A fitted model's guesses for materials that may not exist (not first-principles results):

[ML-DFT (r2SCAN)] Ca5Ga4 (C2/m): width of hyperbolic range = 0.000 eV